Estimated by a model fitted to DFT

{"compound": "monoclinic HfO2", "space_group": "P21/c", "system": "Ba on Hf's site next to interstitial C", "method": "ML-estimated HSE", "complex binding energy for Ba_Hf′′ + Cᵢ• -> (Ba_Hf-Cᵢ)′ (energy cost of separating the pair) [eV]": 1.31}